# Predictions of a model fitted to DFT for materials that may not exist

formula; space group; method; remark; result
La₂Co₃PdAs₄; P4̄m2; ML-DFT (r2SCAN); probably metallic, and in good metals electrons carry most of the heat; minimum lattice thermal conductivity 0.88 W/(m K)
TiBe₇Sb₂As₂; I4/mmm; ML-DFT (r2SCAN); -; interband ε2 (3 eV) 15.3
La₆CoIrSe₂; Cm; ML-DFT (r2SCAN); -; reflectance (450 nm) 37.6 %
Ba₂ZnAl; R3m; ML-r2SCAN+rVV10; -; wavelength (dip in reflectance) 429 nm
HfNiAs₂; Pnma; ML-DFT (r2SCAN); -; density 9.8 g/cm³
CaZn₂F₆; P4₂/mnm; ML-r2SCAN shifted to the HSE06 gap; -; onset of direct absorption at 1 per μm 7.95 eV
Al₄CO₄(010) grown on TiS₂(0001); -; ML-r2SCAN+rVV10 with HSE06 band edges; -; conduction offset (film less substrate) 2.41 eV
Sr₁₀Mg₇In₁₀Co₅; Cmce; ML-DFT (r2SCAN); -; interband ε2 (1.25 eV) 28.9
Zr6Ta2S; P3; ML-DFT (r2SCAN); -; states at Fermi level with spin-orbit coupling 0.81 per eV per atom
Hf₃MnIr₂; P4/mmm; ML-DFT (r2SCAN); -; resistivity times mean free path 14.4 ×10⁻¹⁶ Ω m²
Y₂Pt₂GeSr; Amm2; ML-DFT (r2SCAN); -; interband ε2 (3 eV) 9.8
LiBiFeNbO6; R3; ML-r2SCAN+U; -; net moment 0.000 μB per atom